Pnma CaSc2O4(001) on P-4m2 Si3Ge(112) [diamond structure (110)] was studied in ML-r²SCAN+rVV10 with HSE06 band edges, where its barrier height for holes going from CaSc$_{2}$O$_{4}$ to Si$_{3}$Ge equals -3.75 eV.
amorphous AlPO4 on monolayer WSe2 was studied in ML-r²SCAN with hybrid band edges (remark: a learned potential made the glass; this method failed a lab check), where its conduction band offset (CBO, AlPO$_{4}$ minus WSe$_{2}$) equals 1.97 eV.
Within ML-HSE06, a Mg-for-Cu substitution in wurtzite-stannite Cu$_{2}$HgSiS$_{4}$ (remark: further charges may be stable) is found to have a (+1/0) CTL above the VBM of 1.60 eV.
K$_{3}$HfH$_{3}$F$_{10}$ (P2$_{1}$3, cubic) (absolute temperature 300 K) was studied in ML-r²SCAN, where its κ$_{lat}$ without phonon-isotope scattering equals 0.69 W/mK.
Within ML-r²SCAN, Cu$_{4}$Rh$_{11}$S$_{24}$ (R-3, rhombohedral) is found to have a shear modulus of 52 GPa.
Within an ML model of a dielectric-dependent hybrid + spin-orbit coupling, the PbHfO$_{3}$/SrSnO$_{3}$ interface on a (001) BaSn$_{0.25}$Ti$_{0.75}$O$_{3}$ substrate (remark: this method failed a lab check) is found to have a barrier height for electrons going from PbHfO$_{3}$ to SrSnO$_{3}$ of -0.26 eV.
Within ML-r²SCAN+rVV10, amorphous P10Bi4Te52S34 (remark: a learned potential made the glass) is found to have an elastic modulus (E) of 17.9 GPa.
Ni$_{10}$Ge$_{3}$O$_{16}$ (R-3m, rhombohedral) was studied in ML-r²SCAN+U, with HSE06's ε∞, where its ε(0) equals 8.9.
Within ML-r²SCAN, the (321) surface of Ag2ZnIn2S5 (I-42d) is found to have an IP of 5.95 eV.
Within ML-r²SCAN+rVV10 with HSE06 band edges, a fcc Au(111)/GaSe(0001) (P6$_{3}$/mmc) stack, lattice match 2 (remark: this method failed a lab check) is found to have a φ$_{Bn}$ of 0.77 eV.
CsNaNp$_{2}$Cl$_{12}$ (C2, monoclinic) was studied in ML-r²SCAN+rVV10, where its electron band mass equals 19.6 m₀.
Ni$_{3}$B$_{4}$ (Immm, orthorhombic) was studied in ML-r²SCAN, where its average linear thermal expansivity at room temperature equals 8.7 ×10⁻⁶ K⁻¹.
The (011) surface of In3TaTe4 (Pnma) (from the bulk band edges) was studied in ML-HSE06, where its IP equals 4.86 eV.
VN(110) (rock salt type) with a Mo(110) overlayer was studied in ML-r²SCAN+rVV10 (remark: this method failed a lab check), where its work of separation W$_{sep}$ equals 4.45 J/m2.
Within ML-r²SCAN+rVV10, TiSi$_{2}$(111) (C49 structure) with a Be(0001) overlayer (remark: this method failed a lab check) is found to have a work of separation W$_{sep}$ of 2.18 J/m2.
Within ML-r²SCAN+rVV10, amorphous Zr41Si37Ga22 oxide (remark: a learned potential made the glass) is found to have a formation energy per atom of -3.04 eV per atom.
Within ML-r²SCAN, K$_{3}$RbPb$_{2}$O$_{6}$ (C2/m, monoclinic) is found to have a hole effective mass m$_{p}$* of 5.8 m₀.
MgNbOsAl (F-43m, cubic) (absolute temperature 300 K) was studied in ML-r²SCAN, where its κ$_{lat}$ without phonon-isotope scattering equals 15.3 W/mK.
LaHg3 (C2/m) was studied in ML-r²SCAN, where its Drude plasma frequency equals 4.03 eV.
ZrSiTeS$_{3}$ (Cmc2$_{1}$, orthorhombic) (absolute temperature 300 K) was studied in ML-r²SCAN+rVV10, where its κ$_{lat}$ without phonon-isotope scattering equals 8.4 W/mK.
Within ML-r²SCAN+rVV10 with HSE06 band edges, a CsCl-type PrCd(110)/GeZr$_{2}$N$_{4}$(111) (Pn-3m) stack (remark: this method failed a lab check; 4f levels left out) is found to have a φ$_{Bn}$ of -0.04 eV.
Within ML-r²SCAN, amorphous SiO2/HfO2 with an oxide layer of 50% Ho and 50% U, at 3.6×10¹⁴ cations/cm² (remark: a learned potential made the glass; this method failed a lab check; the HfO2 is largely crystalline) is found to have a threshold-voltage change (ΔV$_{TH}$) of -0.165 V.
amorphous Zn64In18B18 oxide was studied in ML-r²SCAN+rVV10 (remark: a learned potential made the glass), where its density ρ equals 5.35 g/cm³.
amorphous Zn73W16Al11 oxide was studied in ML-r²SCAN+rVV10 (remark: a learned potential made the glass), where its density ρ equals 5.74 g/cm³.
SrBr$_{2}$ (Pnma, orthorhombic) was studied in ML-r²SCAN and r²SCAN+rVV10, where its ε$_{∞}$ equals 3.24.
Mg$_{18}$CuTe$_{2}$S$_{17}$ (Pnma, orthorhombic) was studied in ML-r²SCAN+rVV10, where its B$_{0}$ equals 69 GPa.
cubic GaP(110) on top of orthorhombic SiSe$_{2}$(110) was studied in ML-r²SCAN+rVV10 (remark: this method failed a lab check), where its work of separation W$_{sep}$ equals 0.19 J/m2.
Within ML-r²SCAN, Sr$_{2}$GeO$_{4}$ (Cmmm, orthorhombic) (remark: without LO-TO splitting) is found to have a highest Γ-point phonon frequency of 655 cm^-1.
Within ML-r²SCAN with HSE06 band edges, InP(001) covered by Ti$_{3}$Rh$_{5}$ (remark: this method failed a lab check) is found to have a φ$_{Bn}$ of 0.38 eV.
Ba$_{3}$NiSn$_{4}$As$_{2}$Pt$_{3}$ (Amm2, orthorhombic) was studied in ML-r²SCAN, where its estimated band gap E$_{g}$ equals 0.00 eV.
Within ML-r²SCAN with HSE06's shift, amorphous (SiO$_{2}$)$_{0.534}$(B$_{2}$O$_{3}$)$_{0.242}$(ZrO$_{2}$)$_{0.224}$ (remark: a learned potential made the glass; this method failed a lab check) is found to have an estimated E$_{Tauc}$ of 6.01 eV.
Within ML-r²SCAN+rVV10, the Sb(01-12)–single-layer GaSe interface is found to have an energy per unit area to separate the interface into unrelaxed slabs of 0.29 J/m2.